Estimated by a model fitted to DFT

| crystal | symmetry | system | method | remark | result |
|---|---|---|---|---|---|
| alpha-GaN | - | nearest-neighbor pair of a H atom at an interstitial site and Te at a N site | ML-predicted HSE06 | shallow levels aren't counted | +2/0 charge-state transition energy above the VBM 2.15 eV |
| wurtzite AlN | - | Ti replacing an Al atom paired with a Be interstitial | surrogate HSE06 | shallow levels aren't counted | (+2/+1) level measured from the valence band maximum 3.13 eV |
| InGaZnO4 | P2/m | extra, interstitial O atom beside Si in place of one Zn atom, an ordered alloy | estimated HSE06 | shallow levels aren't counted | +2/0 charge-state transition energy above the VBM 1.82 eV |
| monoclinic ZrO2 | - | complex of the C_Zr substitutional defect and Te occupying one O site at nearest-neighbour separation | surrogate HSE06 | shallow levels aren't counted | 0/-2 level, VBM-referenced 4.25 eV |
| α-quartz SiO2 | - | N_O-O_Si complex | surrogate HSE06 | shallow levels aren't counted | thermodynamic +2/+1 level above the valence band 0.18 eV |
| wurtzite BeO | - | Ge_Be-V_Be pair | ML-predicted HSE06 | shallow levels aren't counted | thermodynamic +2/+1 level above the valence band 0.51 eV |
| Hf0.5Zr0.5O2 in hafnia's polar orthorhombic form, with Hf and Zr in alternate (001) planes | - | extra Mn atom between lattice sites and substitutional Lu on the Zr site on neighbouring sites | ML-estimated HSE06 | shallow levels aren't counted | ε(+4/+3) above the valence band maximum 1.03 eV |
| diamond cubic Si | - | Ag on Si's site next to interstitial N | ML-HSE06 | shallow levels aren't counted | transition level for 0/-1 relative to the VBM 0.78 eV |
| zinc-blende SiGe | F-43m | B on Ge's site next to vanadium (V, which isn't a vacancy) on Ge's site, an ordered alloy | ML-predicted HSE | shallow levels aren't counted | transition level above valence band (0/-2) 0.78 eV |
| cubic GaAs | - | first-neighbour pair formed by substitutional Cl on the As site and Sn at a site normally held by Ga | ML-HSE06 | shallow levels aren't counted | +1/-1 thermodynamic level (from VBM) 1.3 eV |
| β-Si3N4 | - | complex of substitutional zinc on the silicon sublattice and zirconium substituting for silicon | estimated HSE06 | shallow levels aren't counted | transition level above valence band (0/-1) 0.82 eV |
| α-SnO | P4/nmm | interstitial Cu atom with Fe substituting for Sn as its nearest neighbour | surrogate HSE06 | shallow levels aren't counted | transition level above valence band (+2/+1) 0.04 eV |